Machine-learning estimates, not calculations

TaNi₂ (112) [I4/mmm]/LiCl (100) [Fm-3m] by estimated r2SCAN+rVV10 (remark: this method failed a lab check: work of separation) → separation work 0.63 J m-2
LaPt₂ (100) [Fd-3m]/FePt (100) [P4/mmm] by estimated r2SCAN+rVV10 → separation work 3.23 J m-2
Al (111) [Fm-3m]/Ca₃BiN (100) [Pm-3m] by estimated r2SCAN+rVV10 (remark: this method failed a lab check: work of separation) → separation work 1.35 J m-2
Rh (100) [Fm-3m]/Nb₄AlC₃ (0001) [P6₃/mmc] by estimated r2SCAN+rVV10 → separation work 6.15 J m-2